Machine-learning estimates, not calculations

When N_i in the +1 charge state in zinc-blende GaP is calculated with estimated HSE06, the diffusion barrier is 1.5 eV.